| crystal | functional | remark | result |
|---|---|---|---|
| β-BeO2H2(011)/trigonal SrZn2As2(10-11) junction | ML-r²SCAN+rVV10 with HSE06 band edges | - | conduction-band offset (BeO2H2 minus SrZn2As2) 1.32 eV |
| tetragonal Cu2ZnGeS4(001)/InSe(0001) (P6_3/mmc) junction | ML-r²SCAN+rVV10 with HSE06 band edges | - | conduction-band offset (Cu2ZnGeS4 minus InSe) 1.27 eV |
| cubic Si(100)/cubic CdTe(100) junction | ML-r²SCAN+rVV10 with HSE06 band edges | - | conduction-band offset (Si minus CdTe) 0.23 eV |
| cubic MgRh2O4(111)/cubic Ge(110) junction | ML-r²SCAN+rVV10 with HSE06 band edges | - | conduction-band offset (MgRh2O4 minus Ge) 0.73 eV |
| rhombohedral RbNdSe2(0001)/cubic CaO(100) junction | ML-r²SCAN+rVV10 with HSE06 band edges | 4f levels left out | conduction-band offset (RbNdSe2 minus CaO) 0.06 eV |
| cubic CsF(100)/tetragonal MgF2(101) junction | ML-r²SCAN+rVV10 with HSE06 band edges | - | conduction-band offset (CsF minus MgF2) -0.57 eV |
| InSe(0001) (P6_3/mmc)/hexagonal MoTe2(0001) junction | ML-r²SCAN+rVV10 with HSE06 band edges | - | conduction-band offset (InSe minus MoTe2) -0.58 eV |
| cubic RuSi(110)/tetragonal Ga2AsP(112) [zincblende (110)] junction | ML-r²SCAN+rVV10 with HSE06 band edges | - | conduction-band offset (RuSi minus Ga2AsP) -0.49 eV |
| tetragonal CaMoO4(001)/tetragonal BaTiO3(100) junction, fit 2 | ML-r²SCAN+rVV10 with HSE06 band edges | - | conduction-band offset (CaMoO4 minus BaTiO3) 0.05 eV |
| cubic GaP(110)/tetragonal Ba3In2O6(001) junction | ML-r²SCAN+rVV10 with HSE06 band edges | - | conduction-band offset (GaP minus Ba3In2O6) 1.49 eV |
| cubic ZnSe(110)/trigonal Te(10-10) junction | ML-r²SCAN+rVV10 with HSE06 band edges | - | conduction-band offset (ZnSe minus Te) 0.80 eV |
| NaCl-type LiI(100)/HfO2(010) (Pbca) junction | ML-r²SCAN+rVV10 with HSE06 band edges | - | conduction-band offset (LiI minus HfO2) 1.09 eV |
| Fm-3m NaCl(100) on I4/mmm La2O2Te(101), fit 3 | ML-r²SCAN+rVV10 with HSE06 band edges | - | conduction-band offset (NaCl minus La2O2Te) 0.49 eV |
| rhombohedral AlF3(11-20)/orthorhombic PbBr2(101) junction | ML-r²SCAN+rVV10 with HSE06 band edges | - | conduction-band offset (AlF3 minus PbBr2) 2.46 eV |
| monoclinic AlGa3N4(010) [wurtzite (11-20)]/rhombohedral Ba2NF(10-14) junction | ML-r²SCAN+rVV10 with HSE06 band edges | - | conduction-band offset (AlGa3N4 minus Ba2NF) 1.06 eV |
| P2/c Lu2WO6(001) on Fm-3m LaN(100) | ML-r²SCAN+rVV10 with HSE06 band edges | - | conduction-band offset (Lu2WO6 minus LaN) 1.02 eV |
| cubic Ge(100)/orthorhombic YCuS2(100) junction | ML-r²SCAN+rVV10 with HSE06 band edges | - | conduction-band offset (Ge minus YCuS2) -0.19 eV |
| orthorhombic RuGa2(001)/hexagonal CdSe(10-10) junction | ML-r²SCAN+rVV10 with HSE06 band edges | - | conduction-band offset (RuGa2 minus CdSe) 0.62 eV |
| R-3m MgAl2Se4(0001) on I-42d CuInS2(110) | ML-r²SCAN+rVV10 with HSE06 band edges | - | conduction-band offset (MgAl2Se4 minus CuInS2) 0.99 eV |
| α-Ge3N4(10-10)/zircon-type ThSiO4(110) junction | ML-r²SCAN+rVV10 with HSE06 band edges | - | conduction-band offset (Ge3N4 minus ThSiO4) -0.92 eV |
| Fm-3m ZrO2(110) on Pm-3m BaSnO3(100), fit 2 | ML-r²SCAN+rVV10 with HSE06 band edges | - | conduction-band offset (ZrO2 minus BaSnO3) 2.53 eV |
| cubic Si(111)/antiferroelectric PbZrO3(100) junction | ML-r²SCAN+rVV10 with HSE06 band edges | - | conduction-band offset (Si minus PbZrO3) -1.23 eV |
| Pna21 ZnCl2(010) on I4mm BaSrTi2O6(110) [perovskite (100)] | ML-r²SCAN+rVV10 with HSE06 band edges | - | conduction-band offset (ZnCl2 minus BaSrTi2O6) 1.82 eV |
| F-43m CdTe(110) on Pn-3m Cu2O(110) | ML-r²SCAN+rVV10 with HSE06 band edges | - | conduction-band offset (CdTe minus Cu2O) -0.74 eV |